crystal  symmetry  method  result
lanthanum oxide (LaO2)  P4_2/mnm, #136  ML-r2SCAN  average linear thermal expansion coefficient at room temperature 5 ppm/°C
barium vanadium oxide (BaVO3)  Pnma, #62  ML-r²SCAN+U  average linear thermal expansion coefficient at room temperature 11 ppm/°C
LiCa2Si  Fm-3m  ML-r2SCAN  average linear thermal expansion coefficient at room temperature 22 ppm/°C
intermetallic ZnRh  P6_3/mmc, #194  ML-r2SCAN  average linear thermal expansion coefficient at room temperature 12 ppm/°C
Sc2Te2S  R-3m  ML-r²SCAN+rVV10  average linear thermal expansion coefficient at room temperature 14 ppm/°C
yttrium mercury bismuth carbide (Y12HgBi2C6)  Cmcm, #63  ML-r2SCAN  average linear thermal expansion coefficient at room temperature 9 ppm/°C
barium calcium silver fluoride (BaCaAg8F19)  Im-3m, #229  ML-r²SCAN, quasi-harmonic to first order  r²SCAN orientation-averaged coefficient of linear thermal expansion at room temperature 16 ppm/°C
zinc indium gallium nitride (Zn3InGaN4)  Pca2_1, #29  ML-r²SCAN, quasi-harmonic to first order  r²SCAN orientation-averaged coefficient of linear thermal expansion at room temperature 7 ppm/°C